Predictions of a model fitted to DFT for real and hypothetical materials (not calculations)

ML-DFT-r2SCAN predicts that Zn₁₅Si₂Hf₁₀ (space group Imm2) has a predicted band gap of 0.00 eV. ML-HSE06 + SOC predicts that AlSb/In0.9375Ga0.0625As on InP(001) (remark: this method failed a lab check) has an electron barrier from the first layer into the second of -1.04 eV. ML-r²SCAN+rVV10 with HSE06 band edges gives the Na(110)/La₂Hf₂O₇(110) interface (remark: this method failed a lab check) an electron barrier of 1.35 eV. ML-DFT-r2SCAN predicts that LiVO₃·H₂O (space group P2₁/m) has a hole mass of 5.0 m_e. ML-DFT-r2SCAN predicts that amorphous W₀.₆₉Ni₀.₃₁ (remark: a learned potential made the glass) has a density of 16.50 g/cm³. ML-r²SCAN+rVV10 predicts that TiN(001) on rock salt-type CaO(110) (remark: this method failed a lab check) has a work of separation of 1.27 J/m². ML-DFT-r2SCAN predicts that Li₅NbNi₂Ge₃O₁₂ (space group P1̄) has a hole mass of 8.8 m_e. ML-r²SCAN with HSE06 band edges gives Geᵢ in RaGeO₃ (space group P6₃/mmc) (remark: further charges may be stable) a transition level above valence band (+1/0) of 3.37 eV. ML-r²SCAN+U predicts that Zr3Ti3VCr2O18 (space group Ama2) has a hole mass of 6.2 m_e. ML-r²SCAN+rVV10 with HSE06 band edges predicts that the TaC(100)/As₂Te₃(201) interface (remark: this method failed a lab check) has an electron barrier of 0.11 eV. ML-DFT-r2SCAN predicts that Co₂FeSnSe₄ (space group I4̄2m) has a formation energy of -0.29 eV per atom. ML-r²SCAN+rVV10 gives P42/mnm SnO2(100) on Fm-3m PbSe(110), fit 2 (remark: this method failed a lab check) a work of separation of 0.68 J/m².